Values estimated by a neural network for known or invented materials

| Formula | Functional | Remark | Work of separation per unit area [J/m2] |
|---|---|---|---|
| face-centered cubic Ac(100) on top of cubic CdSe(110) | ML-r2SCAN+rVV10 | this method failed a lab check | 1.73 |
| orthorhombic YSi(010) on top of face-centered cubic Rh(111) | ML-r2SCAN+rVV10 | this method failed a lab check | 3.66 |
| face-centered cubic Au(100) on top of orthorhombic BaBr2(001) | ML-r2SCAN+rVV10 | this method failed a lab check | 0.56 |
| cubic BaS(100) on top of HgS(110) [F-43m] | ML-r2SCAN+rVV10 | this method failed a lab check | 0.54 |
| cubic Rb3AuO(100) on top of orthorhombic FeAl6(111) | ML-r2SCAN+rVV10 | this method failed a lab check | 1.54 |
| cubic CeO2(111) on top of cubic AlP(110), fit 2 | ML-r2SCAN+rVV10 | this method failed a lab check | 1.86 |
| Pnma Pt2Ge3(100) on P-31m InSiTe3(0001) | ML-r2SCAN+rVV10 | this method failed a lab check | 0.93 |
| Pm-3m Sr3BiN(110) on Fm-3m LiI(100) | ML-r2SCAN+rVV10 | this method failed a lab check | 0.37 |
| P63/mmc La(0001) on P4/nmm ThOTe(001) | ML-r2SCAN+rVV10 | this method failed a lab check | 1.30 |
| B1 KF(100) on top of TiO2(101) [I41/amd] | ML-r2SCAN+rVV10 | this method failed a lab check | 0.46 |
| tetragonal Ba2CaWO6(112) on top of monoclinic La2Si2O7(011) | ML-r2SCAN+rVV10 | this method failed a lab check | 1.23 |
| Fm-3m KF(100) on I-42d CuInS2(101) | ML-r2SCAN+rVV10 | this method failed a lab check | 0.27 |
| Fm-3m Ca(110) on Pmc21 AlGaN2(010) [wurtzite (10-10)] | ML-r2SCAN+rVV10 | this method failed a lab check | 2.12 |
| orthorhombic ZnCl2(010) on top of cubic BaTe(100) | ML-r2SCAN+rVV10 | this method failed a lab check | 0.61 |
| cubic CaTe(100) on top of hexagonal GaN(10-10) | ML-r2SCAN+rVV10 | this method failed a lab check | 0.79 |
| cubic SrF2(110) on top of monoclinic In2Ge2O7(010) | ML-r2SCAN+rVV10 | this method failed a lab check | 1.07 |
| Fm-3m Co(111) on Pm-3m Cu3Au(100) | ML-r2SCAN+rVV10 | this method failed a lab check | 3.81 |
| 3C-Ag(111) on top of rhombohedral Y2C(0001) | ML-r2SCAN+rVV10 | this method failed a lab check | 2.54 |
| Pm-3m RuAl(110) on I-42d CuInS2(110) | ML-r2SCAN+rVV10 | this method failed a lab check | 2.13 |
| body-centered cubic Li(110) on top of WC-type ZrTe(10-10) | ML-r2SCAN+rVV10 | this method failed a lab check | 1.16 |
| body-centered cubic W(111) on top of K2NiF4-type Ba2ZrS4(001) | ML-r2SCAN+rVV10 | this method failed a lab check | 1.69 |
| cubic YSe(100) on top of orthorhombic CaSnO3(001) | ML-r2SCAN+rVV10 | this method failed a lab check | 2.61 |
| orthorhombic Bi2GeO5(100) on top of orthorhombic CaTi2O4(001) | ML-r2SCAN+rVV10 | this method failed a lab check | 2.47 |
| Pm-3m TiRu(100) on I4/mmm Ca4Sb2O(001) | ML-r2SCAN+rVV10 | this method failed a lab check | 1.99 |